Estimated by a model fitted to DFT

Compound, Space group, Case, Method, Remark, Result
rutile SnO2, -, "C–vacancy pair moving on the Sn sublattice, q=-4", estimated r2SCAN, -, migration barrier 2.65 eV
polar orthorhombic HfO2, Pca21, interstitial Co atom adjacent to an As dopant on a Hf site, surrogate HSE06, shallow levels aren't counted, (−4/−3) defect level above the top of the valence band 5.37 eV
ordered ferroelectric Hf0.5Zr0.5O2, -, "Ta interstitial migration, q=+1", ML-estimated HSE06, -, migration barrier 2.14 eV
wurtzite AlN, P63mc, Na dopant on an Al site adjacent to a C dopant on a N site, ML-estimated HSE06, shallow levels aren't counted, (−1/+2) defect level above the top of the valence band 1.65 eV
periclase (MgO), -, interstitial Be atom adjacent to a Sc dopant on a Mg site, ML-predicted HSE06, shallow levels aren't counted, (0/+1) defect level above the top of the valence band 6.04 eV
β-Ga2O3, C2/m, In on Ga's site next to Sr on Ga's site, estimated HSE06, -, binding energy for In_{Ga}^0 + Sr_{Ga}^+1 -> (In_{Ga}-Sr_{Ga})^+1 (positive means attraction) 0.02 eV
zinc-blende Si0.5Ge0.5, -, "Pt dopant on a Ge site adjacent to a Pt dopant on a Ge site, long-range-ordered alloy", ML-HSE06, -, binding energy for Pt_{Ge}^-1 + Pt_{Ge}^-1 -> (Pt_{Ge}-Pt_{Ge})^-2 (positive means attraction) 0.33 eV
zinc-blende GaP, F-43m, Se dopant on a P site adjacent to a Li dopant on a Ga site, estimated HSE06, -, binding energy for Li_{Ga}^-1 + Se_{P}^+1 -> (Li_{Ga}-Se_{P})^0 (positive means attraction) 0.91 eV
alpha-quartz GeO2, P3121, Ag on Ge's site next to In on Ge's site, surrogate HSE06, -, binding energy for Fermi energy at the conduction band edge (positive means attraction) -1.82 eV
ZB GaAs, -, interstitial Fe atom adjacent to a Zn dopant on a Ga site, surrogate HSE06, shallow levels aren't counted, (−1/0) defect level above the top of the valence band 1.14 eV
diamond-cubic Si, -, "Bi interstitial migration, q=-1", estimated r2SCAN, -, migration barrier 1.23 eV
zircon-type ZrSiO4, -, "Se–vacancy pair moving on the O sublattice, q=+2", estimated r2SCAN, -, migration barrier 2.89 eV
Cu2O, Pn-3m, Ag on Cu's site next to Nb on Cu's site, surrogate HSE06, shallow levels aren't counted, (0/+1) defect level above the top of the valence band 1.62 eV
Al2O3, C2/m, "Si migration by the vacancy mechanism, θ-phase, on O's site, paired with a vacancy of O, charge -2", ML-estimated r2SCAN, -, migration barrier 4.43 eV
diamond-cubic Ge, -, interstitial Li atom adjacent to a substitutional F atom, ML-predicted HSE06, -, binding energy for neutral defects (positive means attraction) 1.34 eV
tetragonal SrTiO3, -, Zn dopant on a Ti site adjacent to a Mo dopant on a Ti site, estimated HSE06, -, binding energy for Mo_{Ti}^0 + Zn_{Ti}^-2 -> (Mo_{Ti}-Zn_{Ti})^-2 (positive means attraction) -0.03 eV